Learned estimates of DFT results for materials that may not exist (not first-principles results):

- Na5Tb4Si4O16F in I-4, Si and Na on each other's sites, charge: 0: ML-DFT-r2SCAN energy to exchange two nearby atoms 4.82 eV
- BAs(110)/Zr3Cu4Si2 interface: ML-DFT-r2SCAN interface energy 0.68 J/m²
- Ta(110) on MoN(10−10) (δ-MoN structure): ML-r2SCAN+rVV10 (remark: this method failed a lab check) work of separation 4.42 J/m²
- H5SbO5 in C2/m: ML-DFT-r2SCAN electronic permittivity by r2SCAN 2.75
- HgGeN2 in Pna21: ML-DFT-r2SCAN mean lattice thermal conductivity with one isotope of each element at 300 K by the Boltzmann equation in r2SCAN 4.0 W/(m K)
- ZnO(10-10)/LaTe interface: ML-r2SCAN with HSE06 band edges (remark: this method failed a lab check) electron barrier -0.23 eV
- C2/m NbSb2(001) on Fd-3m La2Zr2O7(110): ML-r2SCAN+rVV10 with HSE06 band edges (remark: this method failed a lab check) electron barrier 1.45 eV
- SnF4(001) [I4/mmm]/RbH(110) [Fm-3m] interface, fit 3: ML-r2SCAN+rVV10 with HSE06 band edges valence offset (film less substrate) -5.10 eV
- MgSc10C2Se5S2 in C2/m, (20-1) surface plane: ML-DFT-r2SCAN surface energy 0.76 J/m2
- intermetallic Ti8NbMo2 in C2/m: ML-DFT-r2SCAN shear modulus 36.9 GPa
- lanthanum silicon scandium aluminum oxynitride glass (Si/(La+Si+Sc+Al) = 0.28, Sc/(La+Si+Sc+Al) = 0.2, Al/(La+Si+Sc+Al) = 0.12, N/(N+O) = 0.06): ML-r2SCAN+rVV10 (remark: a learned potential made the glass) formation energy -3.41 eV/atom
- intermetallic TaNi13Pd2Mg4 in P42/m: ML-DFT-r2SCAN energy of formation -0.19 eV/atom
- silver hafnium telluride AgHfTe4 in P2/m, (101) surface plane: ML-r2SCAN+rVV10 surface energy 0.33 J/m2
- manganese aluminum hydride MnAl2H5 in C2/m: ML-DFT-HSE06 estimated band gap 0.96 eV
- strontium molybdenum oxide SrMoO4 in Cmcm: ML-DFT-r2SCAN bulk modulus 43.4 GPa
- Ba8LaZr6SbO24 in Pm-3m: ML-r2SCAN0 estimated band gap 6.21 eV